# Estimates from a network trained on simulations for known or invented materials (not calculations)

| Compound | Space group | System | Functional | Remark | Result |
|---|---|---|---|---|---|
| ordered In5Te2.5S11.5 | P21, No. 4 | - | ML-r²SCAN shifted to the HSE06 gap+SOC | - | absorption threshold for vertical transitions at α = 10 μm⁻¹ 2.37 eV |
| Zn2Al2S5 | P63mc | - | ML-r²SCAN+rVV10 and r²SCAN | - | Fröhlich α (electrons) 0.75 |
| LaMnGe5IrRu4Rh | Pm, No. 6 | - | ML-DFT-r2SCAN | - | ρλ 28.4 ×10⁻¹⁶ Ω m² |
| In3Bi | P-6m2 | - | ML-DFT-r2SCAN | - | Im ε_inter at ħω = 5 eV 1.74 |
| CaGe4O9 | P321, No. 150 | V_{Ge} center | ML-DFT-HSE06 | further charges may be stable | (+/0) donor level below the conduction band 3.03 eV |
| Cr2MoPt2WO15 | P3, No. 143 | - | ML-r²SCAN+rVV10 | - | largest atom-resolved magnetic moment 1.58 μB |
| Sc3Ag2Pd | P-3m1, No. 164 | - | ML-DFT-r2SCAN | - | density of electronic states at εF 0.702 per eV per atom |
| Sr2SnAu6F24 | P-3, No. 147 | - | ML-r²SCAN+rVV10 | - | energy spacing of the two uppermost valence bands 0.002 eV |
| ScNiCu2 | I-4m2 | - | ML-DFT-r2SCAN | - | R(650 nm) 55.4 % |
| BaSrCa2Sb2O | I4mm | - | ML-r²SCAN+rVV10 | - | c-axis hole effective mass 3.4 m₀ |
| CaLaPd4Al2 | P-6m2, No. 187 | - | ML-DFT-r2SCAN | - | volumetric mass density 6.70 g/cc |
| La2CuGe2 | P63mc | - | ML-DFT-r2SCAN | - | root mean square (RMS) electron velocity on the Fermi surface 2.78 ×10⁵ m/s |
| CdGa2Cl8 | C2/m, No. 12 | - | ML-r²SCAN+rVV10 shifted to the HSE06 gap | - | reciprocal dispersive power 39.2 |
| TiAl8Cu2Ni5Rh10 | P-6m2, No. 187 | - | ML-DFT-r2SCAN | - | R(550 nm) 56.1 % |
| K2Fr2ZrTe4 | C2/m, No. 12 | - | ML-r²SCAN+rVV10 shifted to the HSE06 gap | - | α_direct at λ = 589 nm 2.1 per μm |
| weberite-type Ag2NiAlF7 | - | - | ML-r²SCAN+U and HSE06 | - | double refraction 0.012 |